Estimated by a model fitted to DFT

Within ML-r²SCAN+rVV10, cubic Au (110) with a hexagonal Ru (101̄0) overlayer is found to have a W_sep of 3.27 J/m2.
cubic ScPt₃ (100) with an orthorhombic Pd₃Te₂ (110) overlayer was studied in ML-r²SCAN+rVV10, where its W_sep equals 2.89 J/m2.